A fitted model's guesses for known or invented materials.

With ML-r2SCAN+rVV10, we obtain for the neutral rhodium vacancy (V_Rh) in triclinic Mo7RhSe16 (P1) (Rh-rich limit) an energy of formation of 2.23 eV. Calculations on K3Cd3Si2BAs4 (R3) with ML-r²SCAN yield an isotope-pure κ_ph at T = 300 K, averaged over directions (BTE, r2SCAN) of 0.82 W/m-K. With ML-r²SCAN, we obtain for rhombohedral Nb2RaO6 (R3) (evaluated at temperature T = 300 K) a κ_L (isotopically pure) of 2.33 W/m-K. Calculations on amorphous SiO2/HfO2 with an oxide layer of 75% Pb and 25% Mg with ML-r²SCAN (remark: a learned potential made the glass; this method failed a lab check; the HfO2 is largely crystalline) yield a Vth change of -0.817 V. Calculations on trigonal V2InK3O8 (P-3m1) with ML-r²SCAN (remark: without LO-TO splitting) yield a maximum zone-center phonon frequency (no LO-TO splitting) of 975 cm⁻¹. With ML-r²SCAN, we obtain for Ag4Ti11S24 (R-3) a ΔH_f of -1.28 eV atom⁻¹. Calculations on amorphous 56.6ZnO–20.5Ga2O3–22.9SnO2 (mol%) with ML-r²SCAN (remark: a learned potential made the glass) yield a dielectric constant κ (static) of 13.2. With ML-r²SCAN, we obtain for orthorhombic TiLu2O5 (Cmcm) (remark: without LO-TO splitting) a maximum zone-center phonon frequency (no LO-TO splitting) of 758 cm⁻¹. Calculations on rhombohedral CaZn3C4O12 (R32) with ML-r²SCAN yield a bulk modulus of 122 GPa. With ML-r²SCAN, we obtain for amorphous Si66C28N6 (ρ = 2.417 g/cm³) (remark: a learned potential made the glass) a dielectric constant κ (static) of 15.6. With ML-r²SCAN, we obtain for LaNbO4 (P21/c) (temperature: 300) an isotope-pure κ_ph at T = 300 K, averaged over directions (BTE, r2SCAN) of 1.88 W/m-K. With ML-r2SCAN with HSE06 band edges, we obtain for the interface between Rh2Ge and H-terminated diamond(001) (remark: this method failed a lab check) a barrier height Φ_Bn of 4.91 eV.